Machine-learning estimates, not calculations

I4/mcm Co2B(110) on I4/mcm Hf2Si(211) by ML-predicted r²SCAN+rVV10 -> work of separation W$_{sep}$ 4.76 J m⁻²
F$\bar{4}$3m ZnTe(110) deposited on Cc Cu$_{2}$SiS$_{3}$(010) by ML-predicted r²SCAN+rVV10 -> work of separation W$_{sep}$ 0.21 J m⁻²
P6/mmm YCu5(0001) on R-3c CaCO3(0001) by ML-predicted r²SCAN+rVV10 (remark: this method failed a lab check: work of separation) -> work of separation W$_{sep}$ 0.95 J m⁻²
Pm$\bar{3}$m ZrRh$_{3}$(110) deposited on Im$\bar{3}$m W(110) by ML-predicted r²SCAN+rVV10 -> work of separation W$_{sep}$ 5.39 J m⁻²
I4/mmm Pt$_{2}$Si(100) deposited on R$\bar{3}$m CsICl$_{2}$(01$\bar{1}$2) by ML-predicted r²SCAN+rVV10 (remark: this method failed a lab check: work of separation) -> work of separation W$_{sep}$ 0.51 J m⁻²
Pnnm CuSe$_{2}$(010) deposited on I$\bar{4}$2m Cu$_{2}$HgGeS$_{4}$(110) by ML-predicted r²SCAN+rVV10 (remark: this method failed a lab check: work of separation) -> work of separation W$_{sep}$ 0.61 J m⁻²
F-43m BP(111)B on R-3m AgScO2(0001) by ML-predicted r²SCAN+rVV10 -> work of separation W$_{sep}$ 1.87 J m⁻²
Pm$\bar{3}$m HoHg(110) deposited on Fm$\bar{3}$m TiC(100) by ML-predicted r²SCAN+rVV10 -> work of separation W$_{sep}$ 2.3 J m⁻²
P4/mmm TiAl(001) on P63/mmc Ta3AlC2(0001) by ML-predicted r²SCAN+rVV10 -> work of separation W$_{sep}$ 5.33 J m⁻²
Cmcm YGe$_{3}$(010) deposited on P6$_{3}$/mcm Ti$_{5}$Si$_{3}$(10$\bar{1}$0) by ML-predicted r²SCAN+rVV10 -> work of separation W$_{sep}$ 3.32 J m⁻²
P2/c ScNbO$_{4}$(110) deposited on Pm$\bar{3}$m Sr$_{3}$BiN(110) by ML-predicted r²SCAN+rVV10 -> work of separation W$_{sep}$ 1.26 J m⁻²
Fm$\bar{3}$m InTe(111) deposited on Fd$\bar{3}$m LaNi$_{2}$(111) by ML-predicted r²SCAN+rVV10 -> work of separation W$_{sep}$ 2.05 J m⁻²
Re(0001) on V-ended VB2(0001) (aluminium diboride structure) by ML-predicted r²SCAN+rVV10 (remark: this method has passed no lab check, and failed one on pairs that react) -> work of separation W$_{sep}$ 5.79 J m⁻²
P$\bar{6}$m2 TaN(10$\bar{1}$0) deposited on Fd$\bar{3}$m ZrW$_{2}$(100) by ML-predicted r²SCAN+rVV10 -> work of separation W$_{sep}$ 3.44 J m⁻²
P4/nmm ZrSiS(001) on Fm-3m YH2(110) by ML-predicted r²SCAN+rVV10 -> work of separation W$_{sep}$ 1.62 J m⁻²
Pm-3m HfRu(110) on Pnnm RuSb2(010) by ML-predicted r²SCAN+rVV10 (remark: this method failed a lab check: work of separation) -> work of separation W$_{sep}$ 2.49 J m⁻²
Im$\bar{3}$m Na(110) deposited on I$\bar{4}$2d ZnGeAs$_{2}$(110) by ML-predicted r²SCAN+rVV10 (remark: this method failed a lab check: work of separation) -> work of separation W$_{sep}$ 1.29 J m⁻²
R$\bar{3}$m CaCN$_{2}$(01$\bar{1}$2) deposited on P$\bar{4}$m2 Si$_{3}$Ge(110) [diamond structure (100)] by ML-predicted r²SCAN+rVV10 -> work of separation W$_{sep}$ 0.64 J m⁻²
F$\bar{4}$3m CdS(110) deposited on P2$_{1}$/m ZrS$_{3}$(001) by ML-predicted r²SCAN+rVV10 -> work of separation W$_{sep}$ 0.23 J m⁻²
Pm$\bar{3}$m PdCu$_{3}$(110) deposited on Ama2 Sr$_{2}$SnS$_{4}$(010) by ML-predicted r²SCAN+rVV10 (remark: this method failed a lab check: work of separation) -> work of separation W$_{sep}$ 1.33 J m⁻²
Pm$\bar{3}$m Pd$_{3}$Sn(100) deposited on R$\bar{3}$m NaScO$_{2}$(0001) by ML-predicted r²SCAN+rVV10 (remark: this method failed a lab check: work of separation) -> work of separation W$_{sep}$ 0.72 J m⁻²
P6$_{3}$/mmc Na$_{3}$Sb(0001) deposited on Pnma GeS(100) by ML-predicted r²SCAN+rVV10 -> work of separation W$_{sep}$ 0.5 J m⁻²
I41/amd Sn(101) on R-3 BiI3(0001) by ML-predicted r²SCAN+rVV10 (remark: this method failed a lab check: work of separation) -> work of separation W$_{sep}$ 0.3 J m⁻²
P$\bar{3}$m1 Co$_{2}$AlSi$_{2}$(01$\bar{1}$1) deposited on Amm2 KNbO$_{3}$(100) by ML-predicted r²SCAN+rVV10 (remark: this method failed a lab check: work of separation) -> work of separation W$_{sep}$ 0.55 J m⁻²
P$\bar{3}$m1 NiTe$_{2}$(0001) deposited on P6$_{3}$/mmc WB$_{2}$(0001) by ML-predicted r²SCAN+rVV10 -> work of separation W$_{sep}$ 2.58 J m⁻²
Fm$\bar{3}$m LaMg$_{3}$(100) deposited on R$\bar{3}$c NaNO$_{3}$(10$\bar{1}$1) by ML-predicted r²SCAN+rVV10 (remark: this method failed a lab check: work of separation) -> work of separation W$_{sep}$ 0.85 J m⁻²
Pnma PtGe(001) deposited on Cmcm TaB(010) by ML-predicted r²SCAN+rVV10 -> work of separation W$_{sep}$ 4.06 J m⁻²
Pnma ZrPtGe(101) on P63/mmc Ti3Al(0001) by ML-predicted r²SCAN+rVV10 -> work of separation W$_{sep}$ 3.94 J m⁻²
Ni(111) on N-ended Ti3AlN(001) (antiperovskite structure) by ML-predicted r²SCAN+rVV10 (remark: this method has passed no lab check, and failed one on pairs that react) -> work of separation W$_{sep}$ 3.77 J m⁻²
Fm$\bar{3}$m Na$_{2}$Te(110) deposited on P2/c ScTaO$_{4}$(110) by ML-predicted r²SCAN+rVV10 -> work of separation W$_{sep}$ 0.75 J m⁻²
F$\bar{4}$3m CuI(110) deposited on P4$_{2}$/mnm MgH$_{2}$(101) by ML-predicted r²SCAN+rVV10 -> work of separation W$_{sep}$ 0.52 J m⁻²
P6$_{3}$/mcm Sc$_{5}$Ge$_{3}$(10$\bar{1}$0) deposited on R3m BaTiO$_{3}$(11$\bar{2}$0) by ML-predicted r²SCAN+rVV10 (remark: this method failed a lab check: work of separation) -> work of separation W$_{sep}$ 2.35 J m⁻²